Estimated by a model fitted to DFT

ML-predicted HSE06 gives the O_Hf substitutional defect immediately neighbouring a vacancy on the O sublattice in monoclinic HfO2 (remark: shallow levels aren't counted) a ε(-2/-3) − E_V of 4.59 eV.